Compound	Functional	Remark	Elastic modulus [GPa]
amorphous Si0.53Al0.47OxNy (N/(N+O) = 0.4)	ML-r²SCAN+rVV10	a learned potential made the glass	167
amorphous SiO2-WO3-CaO (31 mol% WO3 and 24 mol% CaO, balance SiO2)	ML-r²SCAN+rVV10	a learned potential made the glass	48
amorphous La2O3-SiO2-Nb2O5 (40.6 mol% La2O3 and 9.8 mol% Nb2O5, balance SiO2)	ML-r²SCAN+rVV10	a learned potential made the glass	77
amorphous C0.97H0.03 (mass density 2.259 g cm⁻³)	ML-r²SCAN+rVV10	a learned potential made the glass	282
amorphous La2O3-Al2O3-SiO2 (26.1 mol% SiO2 and 17.4 mol% Al2O3, balance La2O3)	ML-r²SCAN+rVV10	a learned potential made the glass	83
amorphous Co25Cu43P32	ML-r2SCAN meta-GGA	a learned potential made the glass; the modulus is about 15% above a fully relaxed glass's	115
amorphous GeO2-ZnO-In2O3-WO3 (37.9 mol% ZnO, 10.5 mol% WO3 and 5.3 mol% In2O3, balance GeO2)	ML-r²SCAN+rVV10	a learned potential made the glass	72
amorphous Co20Fe58Y22	ML-r2SCAN meta-GGA	a learned potential made the glass; the modulus is about 15% above a fully relaxed glass's	89
amorphous Ti77Ge14C9 oxide	ML-r²SCAN+rVV10	a learned potential made the glass	101
amorphous Sb8Se38Te54	ML-r²SCAN+rVV10	a learned potential made the glass	18
amorphous W59Hf41 at 2.982 g/cm³	ML-r²SCAN+rVV10	a learned potential made the glass	214
amorphous N71P21Y8 oxide	ML-r²SCAN+rVV10	a learned potential made the glass	44
amorphous Al15Sb29Se56	ML-r²SCAN+rVV10	a learned potential made the glass	24
amorphous As70Ge16Se14	ML-r²SCAN+rVV10	a learned potential made the glass	32
amorphous Se8Sn12Te80	ML-r²SCAN+rVV10	a learned potential made the glass	21
amorphous SiO2-WO3-Ga2O3 (40.2 mol% WO3 and 5.8 mol% Ga2O3, balance SiO2)	ML-r²SCAN+rVV10	a learned potential made the glass	43
amorphous Si66La19Ti9B6 oxide	ML-r²SCAN+rVV10	a learned potential made the glass	64
amorphous Si70P30	ML-r2SCAN meta-GGA	a learned potential made the glass; the modulus is about 15% above a fully relaxed glass's	83
amorphous Na21S79	ML-r²SCAN+rVV10	a learned potential made the glass	15
amorphous TiO2-Ta2O5-SiO2-TeO2 (24.2 mol% Ta2O5, 16.1 mol% SiO2 and 8.7 mol% TeO2, balance TiO2)	ML-r²SCAN+rVV10	a learned potential made the glass	89
amorphous Ti16Y44Zr40	ML-r2SCAN meta-GGA	a learned potential made the glass; the modulus is about 15% above a fully relaxed glass's	48
amorphous La51Bi49 oxide	ML-r²SCAN+rVV10	a learned potential made the glass	52
amorphous HfO2-WO3-Al2O3 (32.6 mol% WO3 and 12.4 mol% Al2O3, balance HfO2)	ML-r²SCAN+rVV10	a learned potential made the glass	92
amorphous GeOxNy (N/(N+O) = 0.17)	ML-r²SCAN+rVV10	a learned potential made the glass	60
amorphous Al2O3-Nb2O5-SiO2 (29.9 mol% Al2O3 and 27.6 mol% Nb2O5, balance SiO2)	ML-r²SCAN+rVV10	a learned potential made the glass	81
amorphous Al2O3-TiO2-HfO2 (38.8 mol% TiO2 and 11.9 mol% HfO2, balance Al2O3)	ML-r²SCAN+rVV10	a learned potential made the glass	152
amorphous Y2O3-doped TiO2 (19.8 mol% Y2O3)	ML-r²SCAN+rVV10	a learned potential made the glass	122
amorphous Zn67Ag17Si16 oxide	ML-r²SCAN+rVV10	a learned potential made the glass	80
amorphous Bi2O3-TeO2 (48.1 mol% Bi2O3, balance TeO2)	ML-r²SCAN+rVV10	a learned potential made the glass	41
amorphous Zn0.52Mg0.25Ca0.23O	ML-r²SCAN+rVV10	a learned potential made the glass	88
amorphous SiO2-La2O3-TeO2 (22.3 mol% TeO2 and 11.7 mol% La2O3, balance SiO2)	ML-r²SCAN+rVV10	a learned potential made the glass	60
amorphous SiO2-MgO-HfO2-Y2O3 (21.2 mol% MgO, 20.1 mol% HfO2 and 5.8 mol% Y2O3, balance SiO2)	ML-r²SCAN+rVV10	a learned potential made the glass	97